Formula; Space group; Functional; Mean electron mass [electron masses]
monoclinic Al6 K3 O18 P1 Sb2; Cm; ML-r2SCAN+U; 0.6